Learned estimates of DFT results (not calculations):

ML-r²SCAN predicts that a dilute Ta solute in cubic Sn (Fd-3m, No. 227) has a ΔH_sol (elemental solute reference) of 3.11 eV.
ML-r2SCAN+rVV10 gives NaInFe2Te12Br8 (C2) a shear modulus μ of 7.4 GPa.
ML-r2SCAN+rVV10 gives the (0001) surface of Ti5NiAs3 (P63/mcm) an E_vac − EF of 3.46 eV.
ML-r2SCAN, from the Fermi surface predicts that monoclinic OOs6S9Se2 (C2/m, No. 12) has a mean plasma frequency of 1.83 eV.
ML-r2SCAN with HSE06's shift gives a-HfO2-SiO2-Al2O3 (molar ratio 67:23.1:9.9) (remark: a learned potential made the glass; this method failed a lab check) a predicted Eg (Tauc) of 5.76 eV.
ML-r2SCAN+rVV10 gives trigonal AgMnNaTe2 (P3m1, No. 156) a ΔEf of -0.59 eV per atom.
ML-r2SCAN+rVV10 gives Pnma GeS(100) on P4/mmm CoPt(001), fit 2 (remark: this method failed a lab check) a work of separation of 2.19 J m⁻².
ML-r2SCAN with HSE06's shift predicts that amorphous Sn52In22Sb16Ge10 oxide (remark: a learned potential made the glass; this method failed a lab check) has a predicted Eg (Tauc) of 2.34 eV.